Machine-learning estimates, not calculations

ML-DFT-HSE06 gives the fluorine–titanium complex (F_i–Ti_Ga) in gallium antimonide (GaSb) an E_bind for Fermi energy at mid-gap (positive if bound) of 0.5 eV.

surrogate DFT-HSE06 predicts that the potassium–carbon complex (K_La–C_La) in A-lanthanum oxide has an E_bind for (C_La-K_La)^{-6} from C_La^{-4} + K_La^{-2} (positive if bound) of -0.56 eV.

surrogate DFT-HSE06 gives the copper–strontium complex (Cu_i–Sr_In) in cubic indium oxide an E_bind for Fermi level at the host's own trapped hole's level (positive if bound) of 0.62 eV.

ML-predicted DFT-r2SCAN predicts that the carbon–vacancy pair moving on the oxygen sublattice in tetragonal zirconia (space group P4_2/nmc, #137) (q = 0) has a migration barrier of 1.47 eV.

ML-estimated DFT-HSE06 gives F on Si's site next to interstitial Cu in diamond cubic Si (space group Fd-3m) (remark: shallow levels aren't counted) a (0/-1) thermodynamic transition level above the valence band edge of 1.02 eV.

estimated DFT-HSE06 gives Y on Hf's site next to a vacancy of Hf in monoclinic HfO2 (space group P21/c) (remark: shallow levels aren't counted) a (0/-1) thermodynamic transition level above the valence band edge of 1.11 eV.

ML-DFT-HSE06 predicts that the indium–gallium complex (In_Al–Ga_Al) in sapphire (alumina) has an E_bind for neutral defects (positive if bound) of 0 eV.

ML-predicted DFT-HSE06 predicts that the potassium–aluminum complex (K_i–Al_Sn) in alpha-tin monoxide (space group P4/nmm, #129) (remark: shallow levels aren't counted) has a (+1/0) thermodynamic transition level above the valence band edge of 0.05 eV.

ML-estimated DFT-r2SCAN gives tungsten hopping between interstitial positions in aluminum arsenide (AlAs) (q = +2) a migration barrier of 1.24 eV.

surrogate DFT-HSE06 gives Al on C's site next to interstitial vanadium (V, which isn't a vacancy) in C (space group Fd-3m) an E_bind for (Al_C-vanadium_i)^{-1} from Al_C^{-1} + vanadium_i^{0} (positive if bound) of 1.13 eV.

surrogate DFT-HSE06 predicts that the sodium–carbon complex (Na_Mg–C_O) in magnesium oxide (MgO) has an E_bind for (C_O-Na_Mg)^{+2} from C_O^{+3} + Na_Mg^{-1} (positive if bound) of 1.84 eV.

ML-DFT-HSE06 gives vanadium hopping between interstitial positions in orthorhombic disilicon dinitride oxide (space group Cmc2_1, #36) (q = 0) a migration barrier of 0.61 eV.

estimated DFT-HSE06 predicts that the zirconium–iron complex (Zr_Al–Fe_Al) in aluminum nitride (AlN) has an E_bind for (Fe_Al-Zr_Al)^{-1} from Fe_Al^{-1} + Zr_Al^{0} (positive if bound) of 0.64 eV.

ML-predicted DFT-HSE06 predicts that the vacancy–titanium complex (V_O–Ti_Be) in wurtzite beryllium oxide (space group P6_3mc, #186) has an E_bind for neutral defects (positive if bound) of 2.03 eV.

ML-estimated DFT-HSE06 predicts that the vacancy–sodium complex (V_Ga–Na_Ga) in beta-gallium oxide (space group C2/m, #12) has an E_bind for (Na_Ga-V_Ga)^{-4} from Na_Ga^{-2} + V_Ga^{-2} (positive if bound) of -0.69 eV.

estimated DFT-HSE06 gives the phosphorus–gallium complex (P_O–Ga_Si) in alpha-quartz silica (remark: shallow levels aren't counted) a (-1/-2) thermodynamic transition level above the valence band edge of 5.49 eV.

ML-estimated DFT-r2SCAN predicts that Bi migration by the vacancy mechanism in SiC (space group P63mc) (4H, on C's site, paired with a vacancy of C, charge +2) has a migration barrier of 6.61 eV.

ML-estimated DFT-HSE06 gives the oxygen–lanthanum complex (O_S–La_Mo) in 2H-molybdenum disulfide an E_bind for (La_Mo-O_S)^{+1} from La_Mo^{+1} + O_S^{0} (positive if bound) of 0.94 eV.

ML-DFT-HSE06 gives the antimony–fluorine complex (Sb_Ti–F_O) in rutile titanium dioxide (space group P4_2/mnm, #136) (remark: shallow levels aren't counted) a (+1/0) thermodynamic transition level above the valence band edge of 2.98 eV.

ML-DFT-HSE06 predicts that the lithium–arsenic complex (Li_Zn–As_O) in IGZO (InGaZnO4) (space group P2/m, #10) (an ordered alloy) has an E_bind for (As_O-Li_Zn)^{0} from As_O^{+1} + Li_Zn^{-1} (positive if bound) of 0.87 eV.

ML-predicted DFT-HSE06 predicts that the strontium–phosphorus complex (Sr_Zr–P_Hf) in ordered Hf0.5Zr0.5O2 (space group Pc, #7) (an ordered alloy) (remark: shallow levels aren't counted) has a (-1/-3) thermodynamic transition level above the valence band edge of 4.64 eV.

ML-DFT-HSE06 gives the potassium–tungsten complex (K_i–W_Ga) in gallium nitride (GaN) (remark: shallow levels aren't counted) a (+2/+1) thermodynamic transition level above the valence band edge of 2.34 eV.

estimated DFT-HSE06 predicts that the hydrogen–lutetium complex (H_i–Lu_Sc) in cubic scandium oxide (space group Ia-3, #206) (remark: shallow levels aren't counted) has a (+1/-1) thermodynamic transition level above the valence band edge of 3.75 eV.

estimated DFT-HSE06 gives the oxygen–potassium complex (O_F–K_Ca) in alpha-calcium fluoride an E_bind for (K_Ca-O_F)^{0} from K_Ca^{-1} + O_F^{+1} (positive if bound) of 1.21 eV.

estimated DFT-HSE06 gives sulfur hopping between interstitial positions in α-quartz germanium dioxide (space group P3_121, #152) (q = -2) a migration barrier of 0.55 eV.

ML-DFT-HSE06 predicts that the potassium–boron complex (K_i–B_Si) in β-silicon nitride (remark: shallow levels aren't counted) has a (+1/0) thermodynamic transition level above the valence band edge of 0.4 eV.

ML-predicted DFT-r2SCAN gives the platinum–vacancy pair moving on the carbon sublattice in rock salt tantalum carbide (space group Fm-3m, #225) a migration barrier of 5.66 eV.

surrogate DFT-HSE06 predicts that the zinc–yttrium complex (Zn_i–Y_Zn) in zinc oxide (ZnO) has an E_bind for neutral defects (positive if bound) of -0.24 eV.

ML-DFT-r2SCAN predicts that Cd migration by the vacancy mechanism in Ge (space group Fd-3m) (diamond-cubic, on Ge's site, paired with a vacancy of Ge, charge -2) has a migration barrier of 1.12 eV.

estimated DFT-HSE06 gives the fluorine–vacancy complex (F_i–V_P) in indium phosphide (InP) an E_bind for neutral defects (positive if bound) of 2.34 eV.

ML-estimated DFT-r2SCAN gives manganese hopping between interstitial positions in zinc telluride (ZnTe) (q = +2) a migration barrier of 0.62 eV.

estimated DFT-HSE06 predicts that the lithium–sodium complex (Li_i–Na_B) in h-boron nitride has an E_bind for neutral defects (positive if bound) of 5.93 eV.